Estimates, from a fitted model

Each compound, then its ML-estimated band gap [eV]
LiBr$_{0.3}$Cl$_{0.7}$, 8.10
K$_{1.98}$Cu$_{0.02}$AgSnSe$_4$, 1.73
Li$_{1.3}$Cu$_{0.7}$ZnSnS$_4$, 2.02
Cu1.92H0.036N0.144O0.9, 2.36
La$_2$V$_2$CuGeO$_{11}$, 2.50
TlYSnO4, 3.13
KMg$_4$(BO$_3$)$_3$, 5.82
Mg$_4$CdSeS$_4$, 3.65
KGd(Te$_2$O$_5$)$_2$, 3.60
Ca$_8$Al$_{10}$B$_{12}$O$_{41}$, 6.66
Na$_{6.72}$K$_{0.28}$AlH$_2$C$_4$O$_{12}$F$_4$, 6.43
Mo0.34W0.66Te2, 0.27
RbBiSeTe, 0.69
H$_2$N$_3$, 5.07
LiLaO$_2$, 5.34
Cd0.48Zn0.52Te0.96Se0.04, 1.78
Ba$_2$LaAlO$_5$, 5.37
Se$_{0.95}$S$_{0.05}$F$_4$, 5.49
BaFeGeH, 0.54
AuSb(PS$_3$)$_2$, 1.82
K$_{0.2}$Na$_{0.8}$Ag$_2$Se$_2$, 1.06
Al$_{4.158}$Ga$_{1.386}$Cu$_{0.881}$Se$_{7.575}$ [P-42m], 2.40
Ga$_{0.75}$Al$_{0.25}$Te [C2/m], 1.77
Zn2In2Se5, 1.98